Neural-network predictions for known or invented materials.

Q: What does ML-DFT-r2SCAN give for NbSr₂TlO₆ (P2₁/c)?
A: The valence-band hole effective mass is 2.46 m₀.

Task: estimate the ML-DFT-r2SCAN result for Rb2ThSc6TeO15 (P-3m1).
Answer: valence-band hole effective mass 4.3 m₀

Q: What does ML-r²SCAN+rVV10 give for Be₂Zn₂MgTe₅ (C2/m)?
A: The valence-band hole effective mass is 0.54 m₀.

Q: What does ML-DFT-r2SCAN give for Sn₄Ti₆KAsO₂₃ (C2)?
A: The valence-band hole effective mass is 5.5 m₀.

Q: What does ML-r²SCAN+U give for SrCoS₂O₈ (P1̄)?
A: The valence-band hole effective mass is 11.0 m₀.

Q: What does ML-HSE06 with spin-orbit coupling where it matters, averaged at 300 K give for TaP4S5Cl5 (P-1) (carriers: both)?
A: The HSE06 mean hole effective mass mh* is 4.7 m₀.

Q: What does ML-DFT-r2SCAN give for RbK₂P₃O₆ (Cm)?
A: The valence-band hole effective mass is 4.0 m₀.

Task: estimate the ML-DFT-r2SCAN result for Y₇Gd₇LaAsO₂₄ (P2₁3).
Answer: valence-band hole effective mass 12.3 m₀